Estimates, from a fitted model

For each compound: ML-estimated band-gap energy [electron volts]; ML-estimated bulk modulus [GPa]
Cs2WO0.4Br5.6: 1.02, 12.8
I6PbRb4: 3.24, 10.0
gadolinium erbium telluride (GdErTe3): 0.73, 49.1
SrSbCl5: 3.96, 22.8
LiAlSn2Se6: 2.11, 26.9
Tl2TiAs2S6: 1.33, 28.9
barium calcium lithium fluoride (Ba0.97Ca0.03LiF3): 10.18, 75
Sr3Bi4Te9: 0.38, 34.9
RbGe5BSe12: 2.12, 20.9
cobalt tantalum oxide (CoTaO4): 2.15, 199
Sr2MgCu2S2O2: 2.85, 79
Y5ClO7: 5.74, 130
Sr2MnSi0.03Ge1.97S6O: 3.19, 47.9
GeSiS3: 2.71, 20.0
InN0.97As0.03 (P6_3mc): 0.81, 126
Cs4SnPd3I12: 1.00, 13.7
sodium lithium aluminum selenide (Na0.15Li4.85AlSe4): 3.72, 35.4
Ba2GdHoSe5: 2.12, 49.1
CsNa2Sb0.96Au0.04: 0.75, 18.1
molybdenum iodide (Mo3I8): 1.69, 14.1
gadolinium titanium tungsten oxide (Gd2TiWO7): 1.23, 161
Fe0.85Ni0.15Se: 0.69, 48.7
PdGeSe3: 1.59, 26.1
cesium rubidium bromide (Cs0.3Rb0.7Br): 6.86, 14.1